amorphous WZrHf (atomic ratio W:Zr:Hf = 63:21:16) by ML-DFT-r2SCAN (remark: a learned potential made the glass) -> volumetric mass density 14.58 g cm⁻³
amorphous Al–Sr–Ti–Hf–O (18.9 at.% Al, 14 at.% Sr, 5.3 at.% Ti, 2.9 at.% Hf and 58.8 at.% O) by ML-r2SCAN+rVV10 (remark: a learned potential made the glass) -> volumetric mass density 4.12 g cm⁻³
amorphous Hf–Si–Sr–O (20.3 at.% Hf, 8.5 at.% Si, 6.8 at.% Sr and 64.4 at.% O) by ML-r2SCAN+rVV10 (remark: a learned potential made the glass) -> volumetric mass density 6.70 g cm⁻³
amorphous La–Nb–O (34.1 at.% La, 4.2 at.% Nb and 61.7 at.% O) by ML-r2SCAN+rVV10 (remark: a learned potential made the glass) -> volumetric mass density 6.11 g cm⁻³